According to ML-r2SCAN+rVV10, Y3Tl2Hg3SbSe7 (P21/c) has a bulk modulus of 37.0 GPa.
At the ML-r²SCAN level, Al3La2Zn (P6_3/mmc, #194) shows a bulk modulus of 67 GPa.
According to ML-r²SCAN, BaIn3O6 (R3, #146) has a bulk modulus of 120 GPa.
According to ML-r²SCAN, Sr3ScInSb4 (Cc) has a bulk modulus of 35.3 GPa.
At the ML-r²SCAN level, ordered Ba0.75Ca0.25Ga (C2/m, #12) shows a bulk modulus of 25.1 GPa.
According to ML-r²SCAN, AcYZn2Sb2 (P-62m) has a bulk modulus of 64 GPa.
At the ML-r²SCAN level, Mo3V5 (P-3m1, #164) shows a bulk modulus of 218 GPa.
At the ML-r2SCAN+rVV10 level, C4H16Ga2MnN4O4 (C2/c, #15) shows a bulk modulus of 22.5 GPa.
At the ML-r²SCAN level, As2LaRu2 (I4/mmm, #139) shows a bulk modulus of 108 GPa.
At the ML-r2SCAN+rVV10 level, LaUMoO6 (P-31c) shows a bulk modulus of 139 GPa.
According to ML-r2SCAN+rVV10, CuCoAuSe3 (P-3m1) has a bulk modulus of 87 GPa.
At the ML-r²SCAN level, Hf2PdRh4Zn (R-3m, #166) shows a bulk modulus of 204 GPa.
At the ML-r2SCAN+rVV10 level, Be2B2Se7 (P-1) shows a bulk modulus of 39.7 GPa.
At the ML-r²SCAN level, Ca3MoO6 (C222, #21) shows a bulk modulus of 113 GPa.
According to ML-r²SCAN, Ga2Ge6TaZr2 (P3, #143) has a bulk modulus of 117 GPa.
According to ML-r²SCAN, AgAs2LaZn (P2_1/m, #11) has a bulk modulus of 74 GPa.